amorphous Si₀.₆Sb₀.₁₁Se₀.₂₂S₀.₀₇ by ML-r²SCAN+rVV10 (remark: a learned potential made the glass) => mass density (ρ) 3.41 g/cm^3
tetragonal Co₅Pt(210) surface (P4/mmm) by ML-r²SCAN+rVV10 => work function φ 4.74 eV
monoclinic PdHfTe₂(010) surface (P2₁/c) by ML-r²SCAN+rVV10 => E_vac − E_VBM 4.92 eV
NiAl(110)–ScPO₄(100) (zircon type) interface by ML-r²SCAN+rVV10 (remark: this method failed a lab check) => work of interfacial separation per unit area 0.60 J/m^2
tetragonal H₂RhO₄ (I4₁/a) by ML-r2SCAN meta-GGA => bulk elastic modulus 77 GPa
monoclinic Ca₅Ti₂Zn₂O₁₁ (P2₁), Al atom occupying a Zn lattice site, under the most favorable growth conditions for the defect by ML-r²SCAN with HSE06 band edges (remark: further charges may be stable) => formation energy (EF = Eg/2) -0.60 eV
P6₃/mmc Ti₂GaN(101̄0)/Pa3̄ PtP₂(110) interface by ML-r²SCAN+rVV10 with HSE06 band edges (remark: this method failed a lab check) => n-type Schottky barrier height 0.99 eV
orthorhombic CuSr(CN)₄ (Cmcm) by ML-r²SCAN+rVV10 => hole eff. mass 6.4 m_e
LaSc0.75Y0.25O3/K0.5Na0.5TaO3 on LaScO3(001) by an ML model of a dielectric-dependent hybrid+SOC (remark: this method failed a lab check) => valence band offset (LaSc₀.₇₅Y₀.₂₅O₃ relative to K₀.₅Na₀.₅TaO₃) -0.10 eV
β-Ga₁.₇₅In₀.₂₅O₃/β-Ga₁.₅In₀.₅O₃ heterojunction (substrate: β-Al₁.₅In₀.₅O₃(2̄01)) by an ML model of a dielectric-dependent hybrid+SOC (remark: this method failed a lab check) => conduction band offset (β-In₀.₅Ga₁.₅O₃ relative to β-In₀.₂₅Ga₁.₇₅O₃) -0.10 eV
tetragonal Ca₅Al₁₀As₄P₆ (P4₂/mcm) by ML-G0W0 with spin-orbit coupling => estimated bandgap energy 1.02 eV
triclinic NaWF₆ (P1̄) by ML-r²SCAN+U => hole eff. mass 24.7 m_e
Gd12DySc3O24 (P-1) by ML-r²SCANh (remark: without LO-TO splitting) => highest Γ-point phonon frequency 627 cm^-1
Cmcm YSi(001) deposited on Pbca ZnAs(001) by ML-r²SCAN+rVV10 (remark: this method failed a lab check) => interface separation energy 1.38 J/m^2
tetragonal PbO₂ (P4₂/mnm), Tl atom occupying a Pb lattice site by ML-r2SCAN meta-GGA (remark: further charges may be stable) => acceptor ionization energy (0/-) 0.37 eV
monoclinic Hf₁₂Ga₂Cu₇Ru₉ (Cm) by ML-r2SCAN meta-GGA => E_form -0.51 eV atom⁻¹